ML estimates for possibly hypothetical materials (not simulated directly):

[ML-r²SCAN] Cu16Si7As2S23 (space group P1), (010) surface: surface energy = 0.39 J/m2
[ML-r²SCAN] tetragonal GaOCl (space group P41212, tetragonal), evaluated at temperature T = 300 K: isotopically pure lattice thermal conductivity = 3.9 W/(m K)
[ML-r²SCAN] a-SiO2/(V,Ti)Ox/a-HfO2 (V:Ti = 50:50 in the interlayer) (remark: a learned potential made the glass; this method failed a lab check; the HfO2 is largely crystalline): threshold shift = -0.207 V
[ML-r2SCAN with HSE06 band edges] InP(100) contacted by ErH2 (remark: this method failed a lab check; 4f levels left out): electron barrier = 0.05 eV
[ML-r2SCAN+rVV10 with HSE06 band edges] Pm-3m Ba3SnO(110) on F-43m SrSe(110) (remark: this method failed a lab check): electron barrier = 0.41 eV
[ML-r2SCAN+rVV10] monoclinic Pr2SnBi6 (space group C2/m, monoclinic): bulk modulus = 49.9 GPa
[ML-r²SCAN] Sr2CuNiN2 (space group P42/mnm): shear modulus = 46.1 GPa
[ML-r2SCAN+rVV10] film of Al(001) on C-terminated MoC(0001) (tungsten carbide type) (remark: this method failed a lab check): work of separation = 5.36 J/m²
[ML-r²SCAN] trigonal Cu4ZnAl (space group P3m1, trigonal): formation energy = -0.12 eV/atom
[ML-HSE06] monoclinic YV2Se4 (space group Cm, monoclinic): electronic permittivity = 10.5
[ML-r2SCAN+rVV10] 1L HfSe2/VS2 interface: unrelaxed work of separation = 0.27 J/m²
[ML-r2SCAN with HSE06 band edges] orthorhombic Y2Mo3O12 (space group Pba2, orthorhombic), substitutional N impurity at the O site (N_O) (remark: further charges may be stable): transition level above valence band (0/-1) = 2.36 eV
[ML-r²SCAN] monoclinic NbRu6Ir2 (space group C2/m, monoclinic): estimated band gap = 0.00 eV
[ML-HSE06] CaAl4O7 (space group C2/c), La on Ca's site (remark: further charges may be stable): transition level above valence band (+1/0) = 5.75 eV
[ML-r2SCAN+rVV10] Sn(100) on AlF3(10−10) (rhombohedral trifluoride structure) (remark: this method failed a lab check): work of separation = 0.19 J/m²
[ML-r²SCAN] InGaAs2(110) contacted by VRh: interface energy = 0.47 J/m²